## La2Pd4InY3 (No. 115)
ML-DFT (r2SCAN) results
ħω_p: 2.9 eV

## KNi3In4 (R-3m)
ML-r2SCAN, from the Fermi surface results
mean plasma frequency: 4.3 eV

## YRe2SiC (No. 12)
ML-DFT (r2SCAN) results
ħω_p: 2.9 eV

## AgNi2Te3 (No. 164)
ML-DFT (r2SCAN) results
ħω_p: 2.2 eV

## SrMnAl3 (No. 221)
ML-DFT (r2SCAN) results
ħω_p: 1.5 eV

## Ba3Ca5Mg2NiPt (No. 44)
ML-DFT (r2SCAN) results
ħω_p: 2.1 eV

## YZr2Sn (No. 148)
ML-DFT (r2SCAN) results
ħω_p: 2.1 eV

## Sr2In9Bi11Sb (No. 8)
ML-r2SCAN+rVV10 results
ħω_p: 2.6 eV

## La8Zr3Al6P4Pd4 (No. 191)
ML-DFT (r2SCAN) results
ħω_p: 2.1 eV

## Mg5Ti4Zn6In2 (No. 187)
ML-DFT (r2SCAN) results
ħω_p: 2.3 eV

## Ba2Zn3Ga3Fe3 (No. 189)
ML-DFT (r2SCAN) results
unscreened plasma frequency ω_p from the r²SCAN functional: 2.3 eV

## LaRhFeP2 (I-4m2)
ML-DFT (r2SCAN) results
ħω_p: 2.6 eV

## V6Mo5Fe (No. 71)
ML-DFT (r2SCAN) results
ħω_p: 5.4 eV

## Os2TiSi (No. 225)
ML-r2SCAN+rVV10 results
ħω_p: 1.4 eV

## NbFe2Rh (No. 123)
ML-DFT (r2SCAN) results
ħω_p: 4.9 eV

## VAsTe4 (No. 12)
ML-DFT (r2SCAN) results
ħω_p: 2.5 eV